Machine-learning estimates, not calculations

With ML-HSE06, we obtain for the nearest-neighbour pair of an interstitial Fe atom and substitutional As on the N site in wurtzite AlN a pair binding energy at total charge +1 of 0.34 eV.
Calculations on a nearest-neighbor pair of an O atom at an interstitial site and Zn substituting for Ga in β-Ga2O3 with ML-predicted HSE06 yield a charge-neutral pair binding energy of 1.29 eV.
Calculations on C on Te's site next to Fe on Cd's site in zinc-blende CdTe with estimated HSE06 yield a binding energy of the +1 complex of 0.39 eV.
Calculations on Pd on Si's site next to interstitial F in 4H-SiC (space group P63mc) with ML-predicted HSE06 yield a pair binding energy for a Fermi level at mid-gap of 0.3 eV.
Calculations on Ta on Hf's site next to interstitial vanadium (V, which isn't a vacancy) in monoclinic HfO2 (space group P21/c) with ML-estimated HSE06 yield a binding energy (positive if they attract) (Ta_Hf(+1) + vanadium_i(+3) → Ta_Hf–vanadium_i(+4)) of -0.53 eV.
With ML-HSE06, we obtain for bismuth substituting for silicon paired with a Co_i interstitial in diamond cubic Si (space group Fd-3m) a defect-pair binding energy for Bi_Si(+1) + Co_i(+1) → Bi_Si–Co_i(+2) of -0.42 eV.
With surrogate HSE06, we obtain for As on Si's site next to interstitial K in α-quartz SiO2 a stabilization energy of the pair in As_Si(0) + K_i(+1) → As_Si–K_i(+1) of 0.41 eV.
Calculations on Cu on In's site next to interstitial vanadium (V, which isn't a vacancy) in bixbyite In2O3 (space group Ia-3) with ML-predicted HSE yield a binding energy Eb (neutral pair from neutral constituents, positive = bound) of 4.88 eV.
With ML-HSE06, we obtain for the Al_Mo-P_S complex in molybdenite (MoS2) (space group P63/mmc) a charge-conserving binding energy for Al_Mo(-1) + P_S(-1) + 2 h⁺ → Al_Mo–P_S(0) of 0.5 eV.
Calculations on the Ge_In-Na_In pair in zinc-blende InP with ML-predicted HSE06 yield a binding energy of the pair in charge state 0 of 0.51 eV.
Calculations on Ag on the C sublattice next to one Al atom in place of a host C atom in C (space group Fd-3m) with estimated HSE06 yield a defect-pair binding energy for Ag_C(+1) + Al_C(+1) → Ag_C–Al_C(+2) of 5.03 eV.
With ML-HSE06, we obtain for Cd at a Sn site next to F replacing an O atom in rutile SnO2 an association energy for Cd_Sn(-1) + F_O(+1) → Cd_Sn–F_O(0) of 1.15 eV.
With surrogate HSE06, we obtain for interstitial H next to interstitial Na in zinc-blende GaAs a binding energy (positive if they attract) (H_i(+1) + Na_i(+1) → H_i–Na_i(+2)) of -0.22 eV.
With surrogate HSE06, we obtain for the C_Ge-N_O complex in α-quartz GeO2 (space group P3121) a pair binding energy at total charge 0 of 0.66 eV.
Calculations on the complex formed by a selenium-on-oxygen substitution and an interstitial vanadium atom in anatase (TiO$_{2}$) with ML-predicted HSE06 yield a binding energy ($\mathrm{Se_{O}}$[2+] + $\mathrm{vanadium_{i}}$[3+] → ($\mathrm{Se_{O}}$-$\mathrm{vanadium_{i}}$)[5+], isolated defects minus complex) of -0.32 eV.
With surrogate HSE06, we obtain for In occupying one Ga site adjacent to a single Ti atom replacing Ga in zinc-blende GaP (space group F-43m) a neutral-state association energy of 0.06 eV.
With ML-HSE06, we obtain for N on O's site next to Ti on Ce's site in ceria (CeO2) (space group Fm-3m) a binding energy in the neutral charge state of 0.52 eV.
Calculations on the Zn-on-Ge substitution with C at a site normally held by Ge as its nearest neighbour in germanium with ML-predicted HSE06 yield a binding energy (positive if they attract) (between neutral defects) of 0.4 eV.
With ML-estimated HSE06, we obtain for Ti on the Hf sublattice directly beside an interstitial Na atom in Hf0.5Zr0.5O2 in hafnia's polar orthorhombic form, with Hf and Zr in alternate (001) planes a charge-conserving binding energy for Ti_Hf(-2) + Na_i(+1) → Ti_Hf–Na_i(-1) of 0.88 eV.
With estimated HSE06, we obtain for one Mn atom in place of a host Al atom in the first coordination shell of Cd on the Al sublattice in sapphire (Al2O3) an energy gain upon Cd_Al(0) + Mn_Al(+2) → Cd_Al–Mn_Al(+2) of 0.49 eV.
Calculations on Zn at a site normally held by Ga paired with a single Cu interstitial at nearest-neighbour distance in wurtzite GaN (space group P63mc) with ML-predicted HSE06 yield a binding energy, neutral complex from neutral partners of 3.79 eV.
Calculations on P on Y's site next to a vacancy of Y in cubic Y2O3 (space group Ia-3) with surrogate HSE06 yield a binding energy of the pair in charge state -3 of 0.7 eV.
With ML-HSE06, we obtain for a complex of Na on the Si site and substitutional Se on the O sublattice in Si2N2O (space group Cmc21) a binding energy (positive if they attract) (between neutral defects) of 3.29 eV.
Calculations on the Al_Zn-Hf_Zn pair in zinc-blende ZnS (space group F-43m) with surrogate HSE06 yield an energy lowering upon pairing, Al_Zn(+1) + Hf_Zn(0) → Al_Zn–Hf_Zn(+1) of 0.17 eV.